crystal	symmetry	case	method	remark	result
ML WSe2 in contact with NiAl(110)	-	-	ML-r²SCAN+rVV10 with HSE06 band edges	this method failed a lab check	Schottky barrier height for electrons 0.7 eV
hexagonal Mn1 Nd3 Sb5	P63/mcm	-	ML-HSE06 hybrid DFT	4f levels left out	predicted bandgap 0.0 eV
tetragonal ordered Ga0.8Al0.2N	I-4m2	-	ML-r2SCAN meta-GGA	-	conduction-band effective mass 0.22 m_0
interface between BiNb and a-Al2O3, interfacial oxygen 4.5 nm⁻²	-	-	ML-r2SCAN meta-GGA	a learned potential made the glass	unrelaxed W_sep 1.6 J/m2
tetragonal K2 Mo2 O8 Zn1 (001) surface	P-4	-	ML-r²SCAN+rVV10	-	ionization energy 6.9 eV
rhombohedral Ga1 La3 Ni1 S7	R-3	-	ML-r2SCAN meta-GGA	without LO-TO splitting	maximum zone-center phonon frequency (no LO-TO splitting) 359 cm^-1
tetragonal Cl4 O2 Os1 Sr2	I-4m2	-	ML-r²SCAN+rVV10	-	conduction-band effective mass 5 m_0
monoclinic As2 Ba2 S6	P21/c	N(S) defect	ML-HSE06 hybrid DFT	further charges may be stable	(0/-1) CTL above the VBM 1.5 eV